These calculated values have been blurred a little, so none is exact

bixbyite In2O3, single Al atom replacing In next to Si at a site normally held by In; approximate HSE06; binding energy in the neutral charge state: -0.04 eV
α-quartz SiO2, substitutional Ga on the Si site paired with substitutional N on the O site at nearest-neighbour distance; approximate HSE06; ε(0/-1) − E_V: 3.05 eV
alpha-Al2O3 (R-3c), Cl on O's site next to Ge on Al's site; approximate HSE06; thermodynamic charge transition level (0/-1) from the valence band: 6.67 eV
cubic diamond (C), Be on the C sublattice and a single Be atom replacing C side by side; approximate HSE06; binding energy associated with Be_C(-1) + Be_C(-1) → Be_C–Be_C(-2): 2.14 eV
Hf0.5Zr0.5O2 in hafnia's polar orthorhombic form, with Hf and Zr in alternate (001) planes, Ti at a site normally held by Hf with C substituting for O as its nearest neighbour; approximate HSE06; charge transition level (+2/-2) below the conduction band minimum: 2.36 eV
InGaZnO4 (P2/m), In monovacancy next to one Li atom in place of a host Zn atom, an ordered alloy; approximate HSE06 (remark: Li_Zn–v_In(0) can rearrange into a lower defect; the host may rearrange around Li_Zn–v_In(0); Li_Zn–v_In can rearrange into a lower defect; the host may rearrange around v_In(0)); binding energy associated with Li_Zn(0) + v_In(0) → Li_Zn–v_In(0): 0.71 eV
zinc-blende BAs, arsenic vacancy paired with the boron vacancy; approximate HSE06 (remark: v_As–v_B(-2) can rearrange into a lower defect; v_As–v_B can rearrange into a lower defect); CBM-referenced depth of ε(-2/-3): 0.28 eV
zincite (ZnO), interstitial hydrogen beside fluorine replacing an oxygen atom; approximate HSE06 (remark: F_O–H_i(+2) is lower with its parts further apart); +2/0 thermodynamic level below the CBM: 0.04 eV
SrTiO3 (I4/mcm), interstitial Pt diffusion, tetragonal, charge +2; approximate HSE06; migration energy (in all three dimensions): 3.92 eV
HfO2, Ru_int in the +1 charge state, monoclinic, unpaired electrons: 1; approximate HSE06; diffusion barrier (within the (1 0 0) plane): 3.58 eV
zinc-blende ZnTe, complex of Al on the Zn site and a Te vacancy; approximate HSE06 (remark: the host may rearrange around Al_Zn–v_Te(-1); Al_Zn–v_Te can rearrange into a lower defect; v_Te can rearrange into a lower defect); binding energy of the pair in charge state -1: 1.61 eV
SiGe, 0 state of O on interstitial sites, ordered zinc-blende; approximate r2SCAN (remark: The final single points moved r2SCAN's barrier by -0.16 eV, so it depends on the k-points, or on which electronic state a run finds); long-range migration barrier (in all three dimensions): 2.19 eV